Learned estimates of DFT results for real and hypothetical materials (not simulated directly):

When a TiCu contact to CdZnTe<sub>2</sub>(110) is calculated with ML-r²SCAN, the interface energy is 0.4 J/m².
We ran ML-r²SCAN on a Sn contact to AlGaSb<sub>2</sub>(001) and found that its interface energy is 0.3 J/m².
When a TiCo<sub>3</sub> contact to AlGaAs<sub>2</sub>(110) is calculated with ML-r²SCAN, the interface energy is 1.2 J/m².
When a ScAg<sub>4</sub> contact to Si(110) is calculated with ML-r²SCAN, the interface energy is 0.6 J/m².
When a MgPd contact to β-Ga<sub>2</sub>O<sub>3</sub>(100) is calculated with ML-r²SCAN, the interface energy is -1.7 J/m².
When an YNi<sub>3</sub> contact to c-BN(110) is calculated with ML-r²SCAN, the interface energy is 3.2 J/m².
We ran ML-r²SCAN on a TaPd<sub>3</sub> contact to InAlP<sub>2</sub>(001) and found that its interface energy is 0.5 J/m².
When a Ni contact to β-Ga<sub>2</sub>O<sub>3</sub>(001) is calculated with ML-r²SCAN, the interface energy is 2.1 J/m².
When a Pd<sub>3</sub>P contact to GaN(0001) is calculated with ML-r²SCAN, the interface energy is 1.3 J/m².
We ran ML-r²SCAN on ScGe on Si(110), with segregated Ga and found that its interface energy is 0.5 J/m².
When a Nb<sub>3</sub>Sn contact to SiGe(001) is calculated with ML-r²SCAN, the interface energy is 0.5 J/m².
When a NiSi<sub>2</sub> contact to InAlAs<sub>2</sub>(110) is calculated with ML-r²SCAN, the interface energy is 1.0 J/m².